At the ML-DFT (r2SCAN) level, Na3TeO3F3 [R3] (remark: without LO-TO splitting) shows a top optical phonon of 728 cm⁻¹. At the ML-r2SCAN+rVV10 level, Zn7BeSe8 [No. 216] (remark: without LO-TO splitting) shows a top optical phonon of 436 cm⁻¹. At the ML-r2SCAN+U+rVV10 level, Ba7Li2CoNi14O23 [C2/m] (remark: without LO-TO splitting) shows a top optical phonon of 669 cm⁻¹. At the ML-r2SCAN+rVV10 level, LiYTe2 [No. 141] (remark: without LO-TO splitting) shows a top optical phonon of 215 cm⁻¹.